Estimates for ideal, clean interfaces

{"compound": "LaMg3(110)/Er(0001) junction", "method": "ML-predicted r²SCAN+rVV10", "work of separation (WoS) [J/m²]": 2}
{"compound": "PdS(001)/SrSe(100) junction", "method": "ML-predicted r²SCAN+rVV10", "work of separation (WoS) [J/m²]": 0.86}
{"compound": "BiTi8O7(010)/Pb(111) junction", "method": "ML-predicted r²SCAN+rVV10", "work of separation (WoS) [J/m²]": 1.05}
{"compound": "YMg(110)/LaCu2(10-11) junction", "method": "ML-predicted r²SCAN+rVV10", "work of separation (WoS) [J/m²]": 2.1}
{"compound": "Ti4O5(001)/PbBrF(001) junction", "method": "ML-predicted r²SCAN+rVV10", "remark": "this method failed a lab check: work of separation", "work of separation (WoS) [J/m²]": 0.71}
{"compound": "Pd3Sn(111)/MgBr2(0001) junction", "method": "ML-predicted r²SCAN+rVV10", "remark": "this method failed a lab check: work of separation", "work of separation (WoS) [J/m²]": 0.38}
{"compound": "Os(10-10)/RbHoO2(10-11) junction", "method": "ML-predicted r²SCAN+rVV10", "remark": "this method failed a lab check: work of separation", "work of separation (WoS) [J/m²]": 0.84}
{"compound": "NiB(111)/BaH2(100) junction", "method": "ML-predicted r²SCAN+rVV10", "remark": "this method failed a lab check: work of separation", "work of separation (WoS) [J/m²]": 1.71}